Estimates, from a fitted model

For each compound: ML-estimated total thermal conductivity [W/m·K]; ML-estimated formation energy [eV/at.]; ML-estimated characteristic Debye temperature [K]; ML-estimated incompressibility [GPa]; ML-estimated volume per atom [Å³]
RhCo₈O₈, 6.6, -1.23, 453, 180, 10.04
Ag₂In₂SSe₃ (C2), 0.66, -0.48, 176, 45, 26.3
CaH₄SeO₅.₉B₀.₁, 1.30, -1.51, 364, 40, 10.87
NaAl₃Se₅, 1.66, -1.17, 220, 27, 25.3
Cd₀.₇₄Be₀.₂₆Te, 2.09, -0.48, 184, 47, 30.2
Ge₀.₇₈Sn₀.₂₂, 8.0, 0.01, 305, 69, 24.9
ZnS₀.₄O₀.₆, 10.6, -1.48, 377, 110, 14.86
MgGeAs2, 8.4, -0.34, 296, 63, 24.3
NaPSe₂, 1.50, -0.60, 197, 21, 25.0
EuSbS₃, 1.05, -1.21, 229, 46, 23.9
Sc₁.₂Yb₀.₈Si₂O₇, 5.1, -3.52, 576, 160, 11.95
Na0.8P0.2Br, 0.58, -1.38, 183, 17, 28.3
Sc₁.₈Yb₀.₂Si₂O₇ (C2/m), 6.5, -3.53, 666, 170, 11.76
Ba₃Cu₄Bi₄, 1.73, -0.48, 192, 46, 28.5
Ca₃Al₂F₁₂, 3.82, -4.10, 493, 74, 12.73
Y₁.₇In₀.₃O₃, 5.2, -3.61, 468, 150, 14.52
CsTi₃S₆, 0.91, -1.56, 269, 36, 23.2
Si₃Ni₂, 51, -0.35, 495, 160, 12.89
InSi₂HO₆ (P1̄), 4.58, -2.53, 497, 73, 11.42
Tb(ScO₂)₃, 4.60, -3.93, 585, 180, 12.21
Cd2Si, 7.4, 0.02, 273, 63, 21.9
Ba₂SbN₃, 2.94, -0.60, 269, 66, 19.87
GdCo4P12, 8.1, -0.61, 584, 150, 14.21
K3Bi2Br9, 0.331, -1.29, 132, 14, 35.9
La₀.₅₇Y₀.₄₃Cu₂, 21.9, -0.23, 204, 69, 19.44
LiY₀.₄₈Lu₀.₅₂F₄ (I4₁/a), 4.28, -4.04, 389, 90, 11.81
Ca₃.₆Y₀.₄Bi₃, 0.89, -0.98, 189, 41, 31.7
Ga₄Hg₁₁P₄Br₁₆, 0.434, -0.62, 125, 19, 30.3
Pb3SO5, 1.35, -1.33, 173, 32, 17.50
CoOSb, 6.3, -0.91, 411, 150, 14.13
Ca3P3Al (Pnma), 2.56, -1.23, 409, 56, 23.2
Y1.97ZnCr0.03O4, 5.9, -3.32, 463, 140, 14.09